{"compound": "spodumene (LiAlSi2O6)", "system": "for T = 300 K", "method": "ML-r2SCAN", "isotopically pure lattice thermal conductivity [W/(m K)]": 5.2}
{"compound": "Li3NbO4", "space_group": "C2/c", "system": "(0 1 0) slab, from the bulk band edges", "method": "ML-r2SCAN", "ionization potential [eV]": 6.62}
{"compound": "Fe13Ti7O30", "space_group": "P1", "method": "ML-r2SCAN+U", "remark": "without LO-TO splitting", "top optical phonon [cm⁻¹]": 732}
{"compound": "La2CeYMn2O10", "space_group": "Pm", "method": "ML-PBEsol", "bulk modulus [GPa]": 171}
{"compound": "Pt3In/O-terminated diamond(001) Schottky junction", "method": "ML-r2SCAN with HSE06 band edges", "remark": "this method failed a lab check", "electron barrier [eV]": 2.47}
{"compound": "amorphous SiO2/HfO2 with an oxide layer of 75% Th and 25% Ta", "method": "ML-r2SCAN", "remark": "a learned potential made the glass; this method failed a lab check; the HfO2 is largely crystalline", "threshold shift [V]": -0.331}
{"compound": "melt-quenched amorphous Ti0.56Si0.44O2", "method": "ML-r2SCAN", "remark": "a learned potential made the glass", "static dielectric constant": 10.9}
{"compound": "Al0.0625Ga0.9375As0.4375Sb0.5625/Al0.75In0.25As heterostructure, pseudomorphic on InP(001)", "method": "ML-HSE06 with spin–orbit coupling", "remark": "this method failed a lab check", "electron barrier from the first layer into the second [eV]": 0.22}
{"compound": "Ce(001)/B-ended ZrB2(0001)", "method": "ML-r2SCAN+rVV10", "remark": "this method failed a lab check", "work of separation [J/m²]": 5.32}
{"compound": "LaZn", "space_group": "Pm-3m", "method": "ML-r2SCAN", "resistivity at 300 K [μΩ cm]": 60}
{"compound": "C28H40Cl4N2Mo", "space_group": "P1", "method": "ML-r2SCAN+rVV10", "mean electron mass [electron masses]": 18.5}
{"compound": "AgAu2InTe4", "space_group": "I-42m", "method": "ML-r2SCAN+rVV10", "shear modulus [GPa]": 7.4}
{"compound": "melt-quenched amorphous Te45Si36S19", "method": "ML-r2SCAN with HSE06's shift", "remark": "a learned potential made the glass; this method failed a lab check", "estimated Tauc gap [eV]": 1.44}
{"compound": "Li2ZnGeSe4", "space_group": "I-4", "method": "ML-HSE06", "static permittivity": 7.9}
{"compound": "DySCl", "space_group": "P21/c", "method": "ML-HSE06", "remark": "4f levels left out", "estimated band gap [eV]": 3.83}
{"compound": "La5GaNi4Sb3", "space_group": "P3", "method": "ML-HSE06", "estimated band gap [eV]": 0.00}
{"compound": "ZnAl", "space_group": "P63/mmc", "system": "migration of the zinc vacancy, path: the easiest", "method": "ML-r2SCAN on a learned potential's paths", "migration barrier [eV]": 0.48}
{"compound": "melt-quenched amorphous Al2O3-SiO2-Sc2O3 (37.4 mol% SiO2 and 4.9 mol% Sc2O3, balance Al2O3)", "method": "ML-r2SCAN", "remark": "a learned potential made the glass", "estimated gap with tail states [eV]": 4.33}
{"compound": "Co(0001)/N-ended Ta2N(−12−11)", "method": "ML-r2SCAN+rVV10", "remark": "this method failed a lab check", "work of separation [J/m²]": 3.65}
{"compound": "Ac2GeS", "space_group": "C2/c", "system": "neutral vacancy on the sulfur sublattice, S-rich regime", "method": "ML-r2SCAN", "defect formation energy [eV]": 5.25}
{"compound": "YBi2TaO7", "space_group": "Imma", "method": "ML-r2SCAN+U", "mean electron mass [electron masses]": 0.69}
{"compound": "melt-quenched amorphous Al2O3-K2O-SiO2-SrO (32.3 mol% SiO2, 20.8 mol% K2O and 13.8 mol% SrO, balance Al2O3)", "method": "ML-r2SCAN with HSE06's shift", "remark": "a learned potential made the glass; this method failed a lab check", "estimated Tauc gap [eV]": 5.41}
{"compound": "CsSbSe3", "space_group": "P21", "method": "ML-r2SCAN", "estimated band gap [eV]": 1.49}
{"compound": "Zr6Zn23Cr4C4", "space_group": "Fm-3m", "method": "ML-r2SCAN", "estimated band gap [eV]": 0.00}